A fitted model's guesses for known or invented materials (not first-principles results):

Task: estimate the ML-DFT-r2SCAN result for SrCu6SnSb2Rh2 (space group Amm2).
Answer: states at the Fermi level 0.424 per eV per atom

Task: estimate the ML-DFT-r2SCAN result for Ti3Ga2B4 (space group P-6m2).
Answer: states at the Fermi level 0.258 per eV per atom

Task: estimate the ML-DFT-r2SCAN result for BiNi7Ge3 (space group I41/amd).
Answer: states at the Fermi level 0.515 per eV per atom

Task: estimate the ML-DFT-r2SCAN result for CaMgNi2Ge2 (space group P-3m1).
Answer: states at the Fermi level 0.453 per eV per atom